* YBi7Ge8Te20 (P3m1): ML-r2SCAN+D4 energy of formation -0.25 eV per atom
* orthorhombic ZnRh6Ti5 (Immm): ML-DFT-r2SCAN energy of formation -0.81 eV per atom
* tetragonal Pd2MgSc2 (P4/mbm): ML-DFT-r2SCAN energy of formation -0.73 eV per atom
* Hf2Nb5ZnFe8Co8 (Pmm2): ML-DFT-PBEsol energy of formation -0.22 eV per atom
* monoclinic Ta4Ti8Sc4C15 (P2/m): ML-DFT-r2SCAN energy of formation -0.88 eV per atom
* tetragonal ZrAsCr4 (I-4m2): ML-DFT-r2SCAN energy of formation -0.12 eV per atom
* orthorhombic Co2YCa (Pca21): ML-r2SCAN+rVV10 energy of formation 0.03 eV per atom
* tetragonal ordered Zr0.75Ti0.25Sc4N5 (I4/mmm): ML-DFT-r2SCAN energy of formation -2.16 eV per atom